## Ba₄Te₂SeS (P2/m, monoclinic)
ML-r2SCAN+rVV10 results
estimated band gap: 1.90 eV

## BiGdTe₃ (P1, triclinic)
ML-r2SCAN+D4 results
estimated band gap: 1.17 eV

## LaIr₅/c-BN(110) interface
ML-r2SCAN with HSE06 band edges results
remark: this method failed a lab check
electron barrier: 2.64 eV

## Fe₆Mg₂SrBa₁₂S₆O₁₈ (P1̄, triclinic)
ML-r2SCAN results
remark: without LO-TO splitting
highest zone-center phonon: 693 cm-1

## SnAs14S24 (Cmc21), (110) surface
ML-r2SCAN results
ionization potential: 5.75 eV

## CuS(0001)/BeS(110) junction
ML-r2SCAN+rVV10 results
remark: this method failed a lab check
work of separation: 0.48 J/m²

## Zn5Cr10O18 (Cmc21)
ML-r2SCAN+U and HSE06 results
static dielectric constant: 11.5

## a-Te₅₀Ge₄₂Ga₈
ML-r2SCAN+D3 results
remark: a learned potential made the glass
formation energy: 0.01 eV/atom

## Bi2MnPdO6 (C2/c), F on O's site, in the growth that favours it most
ML-r2SCAN with HSE06 band edges results
remark: further charges may be stable
formation energy with Fermi level in mid gap: 0.40 eV

## Fe₈Pd₈I (C2/m, monoclinic), (001) face
ML-r2SCAN results
work function: 4.45 eV

## a-Fe₄₁Si₂₂Co₂₁Ta₁₆
ML-r2SCAN results
remark: a learned potential made the glass
formation energy: -0.11 eV/atom

## AgAl₂ScHfS₇ (P2₁, monoclinic)
ML-r2SCAN results
formation energy: -1.42 eV/atom